Estimates, from a fitted model

compound | ML-estimated energy gap [eV]
Nb2 Pd1 S4 Se2: 0.76
Ba0.1Hg0.9S: 1.46
Sb2 Se7 Si1 Sr2: 1.56
AgSr2GaSe4: 1.95
Gd3.62Sc0.38S6: 2.18
Ag2 Cd1 Se6 Ta2: 0.79
lithium aluminum disulfide (LiAlS2): 4.84
In2 Na2 Se6 Si1: 2.64
Sm2.96Dy0.04WO6Br3: 3.29
Dy4Ge0.1Si2.9S12: 2.89
C2 Ni1 S2: 1.47
Fe4 Nb1 P12: 0.22
SnTe0.9Se0.1: 0.22
Sn0.04Ge0.96Se: 1.12
Nb2 P1 Rb3 Se11: 1.54
TeO1.95C0.05 (P4_32_12): 3.67
Ca2.81La1.19Bi3: 0.04
Zr1.94Ti0.06O3 (Pnma): 1.02
Bi6 Ga2 Mo4 O27 W1: 2.83
In0.1Al0.9P: 2.46
Bi3 Fe2 I1 S7: 0.76
Ge0.93Sn0.07: 0.54
B1 Ba1 F2 Fe1 O3: 2.69
Br11 H3 N4 P4: 3.57